| Formula | Symmetry | System | Method | Remark | Result |
|---|---|---|---|---|---|
| MoLaC2 | Pnma | molybdenum–lanthanum anti-site defect pair, charge: 0 | ML-DFT (r2SCAN) | - | energy to exchange two nearby atoms 4.59 eV |
| Cs3ZnH5 | I4/mcm | Sc on Zn's site | ML-r2SCAN with HSE06 band edges | further charges may be stable | transition level above valence band (+1/0) 2.37 eV |
| AuRh2Ta | Pmmn | - | ML-DFT (r2SCAN) | - | bulk modulus 245 GPa |
| CsSe | Fm-3m | - | ML-r2SCAN and r2SCAN+rVV10 | - | static dielectric constant 5.81 |
| SiC2N4(110)/Tb2O2Te(101) heterojunction | - | - | ML-r2SCAN+rVV10 with HSE06 band edges | 4f levels left out | valence offset (film less substrate) -2.89 eV |
| 1L-BiOI contacted by VN(100) | - | - | ML-r2SCAN+rVV10 | - | unrelaxed work of separation 0.39 J/m² |
| NaSbO3/Ag0.5K0.5SbO3 interface, coherently strained to (001)-oriented LaScO3 | - | - | an ML model of a dielectric-dependent hybrid + SOC | this method failed a lab check | hole barrier from the first layer into the second -0.88 eV |
| AlSb/Mg0.9375Hg0.0625S interface, coherently strained to (001)-oriented ZnSe | - | - | ML-HSE06 + SOC | this method failed a lab check | hole barrier from the first layer into the second 2.54 eV |
| a-Ga11Ge18Se45S26 (at.%) | - | - | an ML model of a learned potential | - | density 3.64 g/cm³ |
| C8H7FO2S | P21/c | - | ML-r2SCAN+rVV10 | - | predicted band gap 3.59 eV |
| Pu3PaK4F8 | R-3m | - | ML-DFT (r2SCAN) | - | formation energy -2.88 eV per atom |
| Pb0.5Sr0.5TiO3/KNbO3 interface, coherently strained to (001)-oriented Ba0.5Ca0.5TiO3 | - | - | an ML model of a dielectric-dependent hybrid + SOC | this method failed a lab check | electron barrier from the first layer into the second -0.66 eV |
| La2Mn2AgSb5Pd8 | Fdd2 | V_Ag[0] center, Ag-rich | ML-DFT (r2SCAN) | - | formation energy 0.36 eV |
| NiMnCa2O5 | Pnma | - | ML-r2SCAN+U and HSE06 | - | electronic permittivity 5.17 |
| AlLa on amorphous HfO2 with 7 O/nm² between them | - | - | ML-DFT (r2SCAN) | a learned potential made the glass | unrelaxed work of separation 3.13 J/m² |
| C | P63/mmc | Ge in dilute solid solution | ML-r2SCAN+rVV10 | - | heat of solution from its element 6.00 eV |
| Rb4Na6Pu3P2Pb4Se20 | P-1 | - | ML-r2SCAN+rVV10 | - | bulk modulus 25.4 GPa |
| Ge/CdS on Ge(110) | - | - | ML-HSE06 + SOC | this method failed a lab check | hole barrier from the first layer into the second 1.85 eV |
| HgCdO2(11-1)/TaON(11-1) heterojunction | - | - | ML-r2SCAN+rVV10 with HSE06 band edges | - | valence offset (film less substrate) -0.40 eV |
| 1L-arsenene contacted by VTe2 | - | - | ML-r2SCAN+rVV10 with HSE06 band edges | this method failed a lab check | electron barrier 1.19 eV |
| PbSrS2 | P4/nmm | V_S center | ML-r2SCAN with HSE06 band edges | further charges may be stable | transition level above valence band (+1/0) 1.24 eV |
| Cu2ScO6 | P-1 | - | ML-HSE06, on the structure from r2SCAN+U | - | electronic permittivity in HSE06 5.99 |
| In0.375Al0.625As0.625P0.375/Si interface, coherently strained to (110)-oriented Si0.25Ge0.75 | - | - | ML-HSE06 + SOC | this method failed a lab check | hole barrier from the first layer into the second -0.14 eV |
| Ti2ScNaO6 | Pmn21 | - | ML-r2SCAN+U, with HSE06's ε∞ | - | static dielectric constant 78 |
| LuCsO2 | P21/c | - | ML-r2SCAN+rVV10 | without LO-TO splitting | highest zone-center phonon frequency 636 cm⁻¹ |
| a-(SiO2)0.659(B2O3)0.156(ZrO2)0.185 | - | - | ML-r2SCAN+rVV10 | a learned potential made the glass | density 2.59 g/cm³ |
| VN(100)/CaMg2As2(10-11) stack | - | - | ML-r2SCAN+rVV10 with HSE06 band edges | this method failed a lab check | electron barrier 1.12 eV |
| MgO | F-43m | Mg migration by the vacancy mechanism, charge: 2, path: the easiest | ML-r2SCAN+rVV10 on a learned potential's paths | - | migration barrier 1.25 eV |
| Sc2MoFe5 | Cmcm | - | ML-DFT (r2SCAN) | - | shear modulus 59 GPa |
| CdTe | Pnnm | P on Te's site | an ML model of the study of a defect (r2SCAN+rVV10, against HSE06's band edges, with one trapped carrier's self-interaction removed) | further charges may be stable | defect's formation energy in mid-gap, under the growth that favours it 0.48 eV |
| Sc2CaSi2 | I4/mmm | - | ML-DFT (r2SCAN) | - | resistivity at 300 K 56 μΩ cm |
| amorphous La2O3 on Si | - | - | ML-r2SCAN with hybrid band edges | a learned potential made the glass; this method failed a lab check | electron barrier 1.75 eV |